Estimated by a model fitted to DFT

compound, theory, remark, work per unit area to separate the interface into two free surfaces [J/m2]
Ac2O3 (0001) covered by Nb3B4 (101), ML-predicted r2SCAN+rVV10, this method failed a lab check: work of separation, 2.01
YNiSb (110) covered by AgInSe2 (101), ML-predicted r2SCAN+rVV10, -, 1.43